Reminder to self: ML-estimated formation energy of Se₀.₉S₀.₁ = -0.07 eV/atom.

Reminder to self: ML-estimated formation energy of Ca2CeO4 = -3.5 eV/atom.

Reminder to self: ML-estimated a lattice parameter of Ni₃Mg₂Sb (No. 227) = 5.766 ångströms.

Reminder to self: ML-estimated Poisson coefficient of MoHfMn = 0.30.